Machine-learning estimates, not calculations

At the estimated DFT-r2SCAN level, gold hopping between interstitial positions in InP (indium(III) phosphide) (singly negative) shows a migration barrier of 0.75 eV.
At the surrogate DFT-r2SCAN level, O migration by the vacancy mechanism in AlAs (F-43m) (zinc-blende, on As's site, paired with a vacancy of As, charge +2) shows a migration barrier of 2.46 eV.
At the ML-estimated DFT-r2SCAN level, diffusion of the O$_{\mathrm{Si}}$-V$_{\mathrm{Si}}$ complex in SiC (silicon carbide) (#216) (3C, doubly negative) shows a migration barrier of 5.86 eV.
At the ML-estimated DFT-HSE06 level, iron hopping between interstitial positions in ZnSe (zinc(II) selenide) (doubly positive) shows a migration barrier of 0.57 eV.
At the ML-DFT-r2SCAN level, chromium hopping between interstitial positions in AlN (aluminum nitride) (doubly positive) shows a migration barrier of 2.4 eV.
At the ML-predicted DFT-r2SCAN level, Ni migration by the interstitial mechanism in In2O3 (Ia-3) (bixbyite, charge +4) shows a migration barrier of 1.52 eV.
At the estimated DFT-r2SCAN level, iron hopping between interstitial positions in C (carbon) (#227) (diamond-cubic, singly positive) shows a migration barrier of 0.98 eV.
At the ML-predicted DFT-HSE06 level, diffusion of the I$_{\mathrm{O}}$-V$_{\mathrm{O}}$ complex in Ga$_{2}$O$_{3}$ (gallium(III) oxide) (#12) (β-phase, singly positive) shows a migration barrier of 3.69 eV.
At the ML-predicted DFT-r2SCAN level, yttrium hopping between interstitial positions in HfSiO$_{4}$ (hafnium orthosilicate) (#141) (zircon-type, triply positive) shows a migration barrier of 1.17 eV.
According to ML-estimated DFT-r2SCAN, fluorine hopping between interstitial positions in ZnS (zinc sulphide) (#216) (zinc-blende, singly positive) has a migration barrier of 1.36 eV.
According to ML-DFT-r2SCAN, iodine hopping between interstitial positions in Y$_{2}$O$_{3}$ (yttria) (#206) (bixbyite, singly positive) has a migration barrier of 1.26 eV.
At the estimated DFT-r2SCAN level, lanthanum hopping between interstitial positions in CdTe (cadmium telluride) (singly positive) shows a migration barrier of 1.07 eV.
At the ML-predicted DFT-r2SCAN level, niobium hopping between interstitial positions in Si$_{2}$N$_{2}$O (disilicon dinitride oxide) (#36) (orthorhombic, net charge 0) shows a migration barrier of 0.77 eV.
At the ML-DFT-r2SCAN level, aluminum hopping between interstitial positions in MgO (magnesia) (singly negative) shows a migration barrier of 1.22 eV.
At the ML-estimated DFT-r2SCAN level, In migration by the interstitial mechanism in ZnO (P63mc) (wurtzite, charge +1) shows a migration barrier of 0.92 eV.
According to estimated DFT-HSE06, scandium hopping between interstitial positions in SnO$_{2}$ (stannic oxide) (#136) (rutile, triply positive) has a migration barrier of 0.54 eV.